These calculated values have been blurred a little, so none is exact

| formula | symmetry | system | theory | remark | result |
|---|---|---|---|---|---|
| α-quartz SiO2 | - | Na at an interstitial site next to substitutional C on the O site | approximate HSE06 | C_O–Na_i(+2) may not be converged; C_O–Na_i(+1) is lower with its parts further apart | E(+2/+1) − E_VBM 1.3 eV |
| α-Al2O3 | R-3c | nearest-neighbour configuration of Ge on the Al sublattice and Zr occupying one Al site | approximate HSE06 | - | thermodynamic charge transition level (+2/0) from the valence band 4.93 eV |
| C | Fd-3m | single Mg atom replacing C directly beside one C atom in an interstitial position | approximate HSE06 | Mg_C–C_i(+1) has rearranged away from the named sites | +1/-1 thermodynamic level (from VBM) 3.03 eV |
| HfZrO4 | Pc | Ga on Hf's site next to Mg on Hf's site, an ordered alloy | approximate HSE06 | the host may rearrange around Ga_Hf–Mg_Hf(0); the host may rearrange around Ga_Hf–Mg_Hf(-1) | 0/-1 level, VBM-referenced 1.36 eV |
| beta-Si3N4 | - | 1NN complex of substitutional O on the N site with O substituting for N | approximate HSE06 | the host may rearrange around O_N–O_N(-2) | ε(0/-2) − E_V 4.11 eV |
| monoclinic HfO2 | P21/c | C on O's site next to W on Hf's site | approximate HSE06 | the host may rearrange around C_O–W_Hf(+4); C_O–W_Hf can rearrange into a lower defect | +4/+2 level, VBM-referenced 2.45 eV |
| 4H-SiC | - | B_C substitutional defect directly beside one Sc atom in place of a host Si atom | approximate HSE06 | B_C–Sc_Si can rearrange into a lower defect | ε(0/-1) − E_V 0.88 eV |
| crystalline InGaZnO4, with Ga and Zn ordered in rows | - | Ga on Zn's site next to interstitial H | approximate HSE06 | at or just beyond a band edge in HSE06 | +2/0 charge-state transition energy above the VBM 2.85 eV |
| wurtzite ZnO | P63mc | nearest-neighbor pair of a S_O substitution and a N atom occupying an O site | approximate HSE06 | N_O–S_O can rearrange into a lower defect | transition level above valence band (+2/+1) 0.94 eV |
| silicon | - | C interstitial paired with one B atom in place of a host Si atom at nearest-neighbour distance | approximate HSE06 | - | 0/-1 level relative to the VBM 1.41 eV |
| wurtzite BeO | - | complex of B on the Be site and B at a Be site | approximate HSE06 | - | transition level above valence band (+2/0) 6.05 eV |
| zinc-blende GaAs | - | In-on-Ga substitution in the first coordination shell of an empty Ga lattice site | approximate HSE06 | In_Ga–v_Ga can rearrange into a lower defect | thermodynamic charge transition level (-1/-2) from the valence band 0.22 eV |